To the reader: each result here is what a machine-learned model estimates the named functional would give, not a calculation or measurement. Some random noise has been added.

For substitutional S on the Ge site in the first coordination shell of Br substituting for Si in SiGe (F-43m), the ML-estimated HSE06 neutral-pair binding energy is 2.4 eV.
With ML-estimated HSE06, the interstitial binding energy (relative to the existing neutral cluster and a distant neutral interstitial, positive if bound) for the Cr_i defect trapped by a cluster of two Mg substituted next to a vacancy in Si is 1.9 eV.
With ML-estimated HSE06, the association energy (energy released on pairing, with all species neutral) for SiGe containing Pd at a site normally held by Ge and one Ni atom in an interstitial position as nearest neighbours is 1.8 eV.
The ML-estimated HSE06 number for the neutral complex binding energy of substitutional Ta on the Ge site and Re on the Ge sublattice in adjacent positions in the Ge (Fd-3m) lattice is 1.93 eV.
The neutral binding energy (referenced to the two isolated neutral defects, positive if pairing is favoured) obtained with ML-estimated HSE06 for the nearest-neighbour pair of one Fe atom in an interstitial position and a vacant lattice site in germanium is about 3.15 eV.
For the defect-defect binding energy of Co on a host lattice site with the Hf-on-Si substitution as its nearest neighbour in Si (remark: all defects neutral), ML-estimated HSE06 yields 1.6 eV.
[ML-estimated HSE06] The neutral-interstitial binding energy for an extra Ta atom between lattice sites trapped by the Mg4V complex in Ge (Fd-3m) is 2.4 eV.
